Estimated by a model fitted to DFT

monoclinic HfO2 in P21/c, B on Hf's site next to interstitial F by ML-HSE06 hybrid DFT => binding energy (neutral defects, > 0 is attractive) 1.84 eV